{"compound": "Cu4ZrO4", "space_group": "P2_1/c", "system": "Cu self-interstitial (Cu_i)", "method": "ML-r²SCAN with HSE06 band edges", "remark": "further charges may be stable", "(+1/0) level relative to the valence band maximum [eV]": 1.7}
{"compound": "KBaNiUO6", "space_group": "P4/nmm", "system": "Ho on Ba's site", "method": "ML-r²SCAN with HSE06 band edges", "remark": "further charges may be stable; 4f levels left out", "(+1/0) level relative to the valence band maximum [eV]": 1.8}
{"compound": "Mg2SiO4", "space_group": "Imma", "system": "substitutional Zn impurity at the Mg site (ZnMg)", "method": "ML-DD-RSH-CAM", "remark": "further charges may be stable", "(+1/0) level relative to the valence band maximum [eV]": 2.3}
{"compound": "Ca2Ti3O8", "space_group": "C2/m", "system": "H interstitial (H_i)", "method": "ML-DD-RSH-CAM", "remark": "further charges may be stable", "(+1/0) level relative to the valence band maximum [eV]": 4.6}
{"compound": "ordered InAs0.5P0.5", "space_group": "I-42d", "system": "substitutional O impurity at the As site (OAs)", "method": "ML-HSE06", "remark": "further charges may be stable", "(+1/0) level relative to the valence band maximum [eV]": 0.9}
{"compound": "BaTeF6", "space_group": "Cmme", "system": "Te-on-Ba antisite (TeBa)", "method": "ML-HSE06", "remark": "further charges may be stable", "(+1/0) level relative to the valence band maximum [eV]": 3.2}
{"compound": "BaLa2PtO5", "space_group": "P4/mbm", "system": "substitutional Mn impurity at the Pt site (MnPt)", "method": "ML-r²SCAN with HSE06 band edges", "remark": "further charges may be stable", "(+1/0) level relative to the valence band maximum [eV]": 1.8}
{"compound": "HgAl2SiSb4", "space_group": "I-4", "system": "interstitial Al", "method": "ML-HSE06", "remark": "further charges may be stable", "(+1/0) level relative to the valence band maximum [eV]": 1.2}